Estimates from a network trained on simulations for known or invented materials (not calculations)

Calculations on NaAl2AgH4O2 in P21/c with ML-r2SCAN shifted to the HSE06 gap yield a zero-frequency electronic birefringence Δn(0) of 0.038. With ML-r2SCAN shifted to the HSE06 gap, we obtain for tetragonal LaBi₂O₄I in P4/mmm, tetragonal a zero-frequency electronic birefringence Δn(0) of 0.124.